These calculated values have been blurred a little, so none is exact

1. Ru [P63/mmc], Nb migration by the vacancy mechanism, hcp, on Ru's site, paired with a vacancy of Ru: approximate r2SCAN migration barrier for 3D percolation 1.92 eV
2. beta-gallium(III) oxide, Ga(i)-Al(Ga) associate: approximate HSE06 binding energy (energy released on pairing) for Fermi level at the host's own trapped hole's level 0.2 eV
3. ZrSiO4 [I41/amd], vacancy of Si next to interstitial H: approximate HSE06 (remark: v_Si can rearrange into a lower defect) binding energy (energy released on pairing) for V(Si)^-4 + H(i)^+1 ⇌ (V(Si)–H(i))^-3 3.22 eV
4. zinc blende gallium arsenide [F-43m, #216], Si(As)-N(As) associate: approximate HSE06 binding energy (energy released on pairing) for E_F = E_v + E_g/2 0.03 eV
5. tetragonal hafnium silicate (HfSiO4) [I41/amd, #141], interstitial hydrogen diffusion, zircon-type, charge state -1: approximate r2SCAN migration barrier for 3D percolation 0.03 eV
6. hexagonal lanthana [P-3m1, #164], V(O)-Al(La) associate: approximate HSE06 binding energy (energy released on pairing) for Al(La)^0 + V(O)^0 ⇌ (Al(La)–V(O))^0 -0.09 eV
7. quartz (silica) [P3221, #154], V(Si)-Zr(Si) associate: approximate HSE06 (remark: Zr_Si–v_Si can rearrange into a lower defect) ε(0/−1) − E_v 2.1 eV
8. cubic cadmium telluride (CdTe) [F-43m, #216], interstitial carbon diffusion, zinc-blende, charge state 0, unpaired electrons: 2: approximate HSE06 (remark: If the spin changes on the way, to 0 unpaired electrons, the barrier in r2SCAN could be as low as 0.78 eV; If the spin changes on the way, to 0 unpaired electrons, the barrier in HSE06 could be as low as 0.80 eV) migration barrier for 3D percolation 1.35 eV
9. HfZrO4 [Pc], Al on Zr's site next to N on O's site, an ordered alloy: approximate HSE06 (remark: the host may rearrange around Al_Zr–N_O(+4); the host may rearrange around N_O(+5); N_O(+5) may not be converged) binding energy (energy released on pairing) for Al(Zr)^-1 + N(O)^+5 ⇌ (Al(Zr)–N(O))^+4 3.25 eV
10. cubic indium(III) oxide (In2O3) [Ia-3, #206], diffusion of indium-site magnesium via indium vacancies, bixbyite, charge state -4: approximate HSE06 (remark: The guest and the vacancy have formal charges of one sign, so they may repel, and be kept together only by the definition) migration barrier for 3D percolation 2.09 eV
11. tetragonal SrTiO3 [I4/mcm], Al on Ti's site next to a vacancy of O: approximate HSE06 (remark: sensitive to the host's soft mode; the perfect host can distort, which the reference lacks) binding energy (energy released on pairing) for Al(Ti)^0 + V(O)^+2 ⇌ (Al(Ti)–V(O))^+2 0.41 eV
12. 2H-molybdenum disulphide [P63/mmc, #194], Ta(Mo)-P(S) associate: approximate HSE06 ε(0/−1) − E_v 0.19 eV